Machine-learning estimates for known or invented materials

ML-r²SCAN run on RbBa₇Sc₄Ta₄O₂₄ (P-43m, no. 215), neutral O-site vacancy (V(O)), O-rich finished: formation energy = 0.34 eV
ML-r²SCAN run on H₃P₇O₉ (P1, no. 1), neutral O-site vacancy (V(O)), O-rich finished: formation energy = 3.40 eV
ML-r²SCAN run on Ti4VWN6 (Cm), neutral N vacancy, N-rich finished: formation energy = 1.44 eV
ML-r²SCAN run on Ba₂Ag₂Au (C2/m, no. 12), neutral Au-site vacancy (V(Au)), Au-rich finished: formation energy = 1.42 eV
ML-r2SCAN+U run on SrMg4S8 (R-3m), neutral S vacancy, S-rich finished: formation energy = 0.19 eV
ML-r²SCAN run on LiAgAl₂Te₄ (Pc, no. 7), neutral Ag-site vacancy (V(Ag)), Ag-rich finished: formation energy = 0.99 eV
ML-r2SCAN+D4 run on AsSnTe₃ (P-31m, no. 162), neutral Te-site vacancy (V(Te)), Te-rich finished: formation energy = 0.78 eV
ML-r²SCAN run on NaCoTiO4 (Pmmn), neutral O vacancy, O-rich finished: formation energy = 4.08 eV
ML-r²SCAN run on Ca₃GeS₂ (Cmcm, no. 63), neutral S-site vacancy (V(S)), S-rich finished: formation energy = 5.09 eV
ML-r2SCAN+rVV10 run on Al₃VTe₃Se (R3m, no. 160), neutral Al-site vacancy (v(Al)), Al-rich finished: formation energy = 1.34 eV
ML-r²SCAN run on BaY₂PdPt (P4/mmm, no. 123), neutral Pd-site vacancy (V(Pd)), Pd-rich finished: formation energy = 2.09 eV
ML-r²SCAN run on AgCo₂S₄ (Fd-3m, no. 227), neutral Ag-site vacancy (V(Ag)), Ag-rich finished: formation energy = 1.10 eV
ML-r2SCAN+rVV10 run on Gd₂IN₂ (I4/mmm, no. 139), neutral N-site vacancy (V(N)), N-rich finished: formation energy = 0.26 eV
ML-r2SCAN+U run on SrYMn₂O₅ (P4/mmm, no. 123), neutral Sr-site vacancy (V(Sr)), Sr-rich finished: formation energy = 5.23 eV
ML-r²SCAN run on V₅CdTe₄ (I4/m, no. 87), neutral Te-site vacancy (v(Te)), Te-rich finished: formation energy = 3.03 eV
ML-r²SCAN run on CsSc3Rh2Sn (I4/mmm), neutral Sc vacancy, Sc-rich finished: formation energy = 2.52 eV
ML-r²SCAN run on Sr₂HgReO₆ (I4/m, no. 87), neutral O-site vacancy (V(O)), O-rich finished: formation energy = 2.72 eV
ML-r2SCAN+rVV10 run on Mg6Cd9Ga10Se30 (Pbca), neutral Cd vacancy, Cd-rich finished: formation energy = 2.81 eV
ML-r²SCAN run on AgZnCdGeSe₄ (Cmc2₁, no. 36), neutral Zn-site vacancy (V(Zn)), Zn-rich finished: formation energy = 1.56 eV
ML-r2SCAN+rVV10 run on Al₃Ag₁₅Hg₆Se₁₆S₂ (P-1, no. 2), neutral Se-site vacancy (V(Se)), Se-rich finished: formation energy = 1.28 eV
ML-r²SCAN run on ZnGe₃ (Cmcm, no. 63), neutral Zn-site vacancy (V(Zn)), Zn-rich finished: formation energy = 0.85 eV
ML-r2SCAN+rVV10 run on Nb₄Pt₅Ge₅ (I-4, no. 82), neutral Ge-site vacancy (V(Ge)), Ge-rich finished: formation energy = 3.65 eV
ML-r²SCAN run on CaCuV₂O₇ (P2₁/c, no. 14), neutral O-site vacancy (v(O)), O-rich finished: formation energy = 3.10 eV
ML-r²SCAN run on RbCr₃O₈ (P-3, no. 147), neutral O-site vacancy (V(O)), O-rich finished: formation energy = 2.74 eV